Estimated by a model fitted to DFT

According to estimated HSE06 hybrid DFT, the complex formed by hafnium-site arsenic and hafnium-site nickel in HfO$_{2}$ in Pca2$_{1}$, #29 (remark: shallow levels aren't counted) has a (+1/0) thermodynamic transition level above the valence band edge of 1.52 eV.